# Neural-network predictions for possibly hypothetical materials

We ran ML-r2SCAN+U on Ni₃CrCa₄As₃O₁₈ (space group P2₁2₁2₁, no. 19) and found that its average volume per atom is 11.6 Å3/atom.
When Au₂Mg₂Sr (space group I4/mmm, no. 139) is calculated with ML-r2SCAN, the dielectric loss factor ε″ at 633 nm wavelength is 12.2.